Learned estimates of DFT results (not simulated directly).

Task: estimate the ML-r²SCAN result for Br₈CaCl₄Ta₂ (space group P1̄).
Answer: hole mass 5 m_e

Q: What does ML-r²SCAN give for cadmium aluminum oxide (CdAl₂O₄) (space group Pnma)?
A: The hole mass is 2.8 m_e.

Q: What does ML-r²SCAN give for Ag₂CuPS₁₃Se₃Zn₁₂ (space group I4̄)?
A: The hole mass is 1.7 m_e.

Q: What does ML-r²SCAN+U give for radium magnesium tungsten oxide (Ra₅Mg₃W₂O₁₅) (space group C2/m)?
A: The hole mass is 3.0 m_e.

Task: estimate the ML-r²SCAN result for Ac₄Al₂Bi₂O₁₅Pd (space group C2/m).
Answer: hole mass 4 m_e

Q: What does ML-r²SCAN give for sodium gold bismuth phosphide (Na₄Au₂BiP) (space group Amm2)?
A: The hole mass is 0.4 m_e.

Q: What does ML-r²SCAN+rVV10 give for Sn3Pb2F10 (space group P-1)?
A: The hole mass is 3.2 m_e.

Task: estimate the ML-r²SCAN result for sodium bismuth tantalum oxide (NaBi₄Ta₃O₁₄) (space group C2/c).
Answer: hole mass 4 m_e

Task: estimate the ML-r²SCAN+U result for magnesium chromium vanadium oxide (Mg₂CrV₃O₁₁) (space group P1̄).
Answer: hole mass 12 m_e

Task: estimate the ML-r²SCAN+rVV10 result for rubidium bismuth fluoride (Rb₄BiF) (space group Cmcm).
Answer: hole mass 1.4 m_e

Q: What does ML-r²SCAN give for rhenium rubidium thorium oxide (ReRb₂ThO₅) (space group Cm)?
A: The hole mass is 4 m_e.

Q: What does ML-r²SCAN+rVV10 give for ordered GeSe₀.₅S₀.₅ (space group Pmc2₁)?
A: The hole mass is 0.7 m_e.

Task: estimate the ML-r²SCAN+rVV10 result for BrITl (space group Pnna).
Answer: hole mass 1.8 m_e

Task: estimate the ML-r²SCAN result for lithium lead bismuth oxide (LiPbBiO₄) (space group Imma).
Answer: hole mass 1.7 m_e

Q: What does ML-r²SCAN give for ordered Cs₀.₁₂₅K₀.₈₇₅NdO₂ (space group C2/c)?
A: The hole mass is 5 m_e.

Task: estimate the ML-r²SCAN+rVV10 result for C₉H₁₀CuN₆O (space group P1̄).
Answer: hole mass 14 m_e